Estimates from a network trained on simulations for materials that may not exist (not simulated directly).

When Ag15Al (P4/mmm) is calculated with ML-r2SCAN meta-GGA, the T_lum (film thickness 10 nm) is 53 %.
When PdZn5Ti4 (C2/m) is calculated with ML-r2SCAN meta-GGA, the T_lum (film thickness 10 nm) is 25 %.
When UNiRuSi (F-43m) is calculated with ML-r2SCAN meta-GGA, the T_lum (film thickness 10 nm) is 20 %.
We ran ML-r2SCAN meta-GGA on Y2IrPdAl4 (Amm2) and found that its T_lum (film thickness 10 nm) is 28 %.
We ran ML-r2SCAN meta-GGA on ScSSi (Cmcm) and found that its T_lum (film thickness 10 nm) is 38 %.
When Sc3Ga2Sn4 (C2/m) is calculated with ML-r2SCAN meta-GGA, the T_lum (film thickness 10 nm) is 17 %.
We ran ML-r2SCAN meta-GGA on SrMgAgSn2 (I-4m2) and found that its T_lum (film thickness 10 nm) is 28 %.
When YSi2Ni4SnAu (P21/m) is calculated with ML-r2SCAN meta-GGA, the T_lum (film thickness 10 nm) is 30 %.
When Ti3FeO (C2) is calculated with ML-r2SCAN meta-GGA, the T_lum (film thickness 10 nm) is 20 %.
We ran ML-r2SCAN meta-GGA on Ca6Y6MgAg6Au2 (P-3m1) and found that its T_lum (film thickness 10 nm) is 48 %.
When W2Sc3Ti3 (Pm) is calculated with ML-r2SCAN meta-GGA, the T_lum (film thickness 10 nm) is 21 %.
When Zr4MnNi4S4 (I4/m) is calculated with ML-r2SCAN meta-GGA, the T_lum (film thickness 10 nm) is 27 %.
When LaCoPdGe2 (I-4m2) is calculated with ML-r2SCAN meta-GGA, the T_lum (film thickness 10 nm) is 32 %.
We ran ML-r2SCAN meta-GGA on LuScSb (I4/mmm) and found that its T_lum (film thickness 10 nm) is 42 %.
We ran ML-r2SCAN meta-GGA on Ni2CrZn (Fm-3m) and found that its T_lum (film thickness 10 nm) is 20 %.
We ran ML-r2SCAN meta-GGA on Ni2Mo6PdPt4 (Pca21) and found that its T_lum (film thickness 10 nm) is 12 %.
When BaErAl2SbAsPt2 (P42/mmc) is calculated with ML-r2SCAN meta-GGA, the T_lum (film thickness 10 nm) is 33 %.
When Sr3Ag2 (R-3) is calculated with ML-r2SCAN meta-GGA, the T_lum (film thickness 10 nm) is 52 %.
When ZrRhGe (P21/m) is calculated with ML-r2SCAN meta-GGA, the T_lum (film thickness 10 nm) is 21 %.
We ran ML-r2SCAN meta-GGA on ZnLa2Rh4Sb3 (P-4m2) and found that its T_lum (film thickness 10 nm) is 30 %.
We ran ML-r2SCAN meta-GGA on Al2Zn6Ni3PtAu8 (Cmc21) and found that its T_lum (film thickness 10 nm) is 26 %.
We ran ML-r2SCAN meta-GGA on VHf4Cd2S (P-6m2) and found that its T_lum (film thickness 10 nm) is 25 %.
When Er2Rh3Ge2 (C2/m) is calculated with ML-r2SCAN meta-GGA, the T_lum (film thickness 10 nm) is 27 %.
When LaNiPdMg2 (P4/nmm) is calculated with ML-r2SCAN meta-GGA, the T_lum (film thickness 10 nm) is 29 %.